According to ML-r2SCAN+rVV10 with HSE06 band edges, a film of cubic lead titanate (100) on tetragonal bismuth oxyiodide (001) has a valence band discontinuity ΔE_v (positive if higher in PbTiO3) of 1.2 eV.
According to ML-r2SCAN with hybrid band edges, amorphous CaO on 4H-SiC (remark: a learned potential made the glass; this method failed a lab check) has a conduction band discontinuity ΔE_c (positive if higher in CaO) of -0.6 eV.
According to an ML model of a dielectric-dependent hybrid with spin–orbit coupling, the PbHf0.25Sn0.75O3–Sr0.5Ca0.5HfO3 heterointerface on PbHfO3(001) (remark: this method failed a lab check) has a conduction band discontinuity ΔE_c (positive if higher in Sr0.5Ca0.5HfO3) of 1.9 eV.
According to ML-r2SCAN with HSE06 band edges, a substitutional Si impurity at the Al site (Si_Al) in rhombohedral CuAlO2 in R-3m (remark: further charges may be stable) has a donor level (1+/0) above E_v of 3.3 eV.
According to ML-r2SCAN+rVV10, amorphous La21.8B16.3Ge1.6O60.3 (remark: a learned potential made the glass) has an E_form of -3.3 eV/atom.
At the ML-r2SCAN+rVV10 level, amorphous cobalt-silicon-boron-hydrogen (58 at.% Co, 15 at.% Si, 15 at.% B and 12 at.% H, ρ = 2.088 g/cm³) (remark: a learned potential made the glass) shows an E_form of 0.1 eV/atom.
At the ML-r2SCAN with HSE06 band edges level, a substitutional Al impurity at the Mg site (Al_Mg) in orthorhombic CaMgGe in Pnma (under the most favorable growth conditions for the defect) (remark: further charges may be stable) shows a midgap formation energy of 0.3 eV.
At the ML-r²SCAN level, the (010) surface of CuAlTeSe in Cc shows an E_vac − E_VBM of 5.3 eV.
At the ML-r²SCAN level, an orthorhombic Y5Au6(1 3 1) slab in Cmmm shows an E_vac − E_F of 3.4 eV.
At the ML-r2SCAN+rVV10 level, HfGe2S6 in C2/m shows a shear elastic modulus of 19 GPa.
According to ML-LDA, tetragonal Zr4Cu in I4/m has a bulk modulus B_0 of 110 GPa.
At the ML-r²SCAN level, rhombohedral Ni3ScO6 in R-3 shows a formation energy per atom of -1.7 eV/atom.
According to an ML model of a dielectric-dependent hybrid with spin–orbit coupling, the PbHf0.75Sn0.25O3–silver niobate heterointerface on YScO3(001) (remark: this method failed a lab check) has a conduction band discontinuity ΔE_c (positive if higher in AgNbO3) of -0.9 eV.
At the ML-r²SCAN level, Y5Mg15Nb4 in Immm shows a bulk modulus B_0 of 51 GPa.
At the ML-r2SCAN+rVV10 level, amorphous Hf64Si14Ni12Al10 oxide (remark: a learned potential made the glass) shows an elastic modulus of 133 GPa.
According to ML-r2SCAN with HSE06 band edges, Pd3Sn on BP(001) (remark: this method failed a lab check) has a φ_Bn of 1.3 eV.
According to ML-r²SCAN, cubic MgInF6 in Fm-3m (remark: without LO-TO splitting) has a top zone-centre optical mode of 562 cm⁻¹.
According to ML-HSE06, rhombohedral Zr3TiGe4O12 in R3m (remark: without LO-TO splitting) has a top zone-centre optical mode of 817 cm⁻¹.
According to ML-r2SCAN+rVV10, a tetragonal copper zinc germanium sulfide (001)/trigonal Ba5Ta4O15 (0001) junction (remark: this method failed a lab check) has a work of separation of 0.7 J/m².
According to ML-r2SCAN+rVV10, a monoclinic MgY2Te2Se2(1 1 1) slab in P2/m (from the bulk band edges) has an E_vac − E_VBM of 5.3 eV.
According to ML-r2SCAN with HSE06's shift, amorphous Sr17.5Sn8.8Ge7.9Zn7.5O58.3 (remark: a learned potential made the glass; this method failed a lab check) has an estimated Tauc-plot optical bandgap of 3.4 eV.
According to ML-r2SCAN+rVV10, the titanium ditelluride/single-layer hafnium disulfide contact has an unrelaxed W_sep of 0.3 J/m².
At the ML-r2SCAN on a learned potential's paths level, Ir vacancy diffusion in cubic Ir in Fm-3m (path: the easiest) shows an activation energy for migration of 2.6 eV.
At the ML-r2SCAN+rVV10 level, the cadmium (10-10)/single-layer germanium monosulfide contact shows an unrelaxed W_sep of 0.5 J/m².
At the ML-r²SCAN level, monoclinic Y8Al in C2/m shows a formation energy per atom of 0.0 eV/atom.
At the ML-HSE06 level, a substitutional Sb impurity at the Se site (Sb_Se) in tetragonal BaSe3 in P-421m (remark: further charges may be stable) shows a donor level (1+/0) above E_v of 0.5 eV.
At the ML model of a learned potential level, amorphous Ta32.2O42.7N25.1 shows a density of 6.1 g/cc.
According to ML-r2SCAN+rVV10, monoclinic CuGaGeN3 in P2/m has a formation energy per atom of -0.2 eV/atom.
According to ML-r²SCAN, amorphous Sc52Si26Mg16Ti6 oxide (remark: a learned potential made the glass) has an E_form of -3.3 eV/atom.
According to ML-HSE06, rhombohedral Gd3YO6 in R-3 has a high-frequency relative permittivity of 3.7.
At the ML-r²SCAN level, a neutral vacant S site (Va_S) in trigonal HZrS2 in P-3m1 (sulfur-rich environment) shows a formation energy E_f of 2.6 eV.
At the ML-r2SCAN+rVV10 with HSE06 band edges level, Cu on the N site (Cu_N) in monoclinic C8H4Cu2IN5 in C2/c (remark: further charges may be stable) shows a donor level (1+/0) above E_v of 0.4 eV.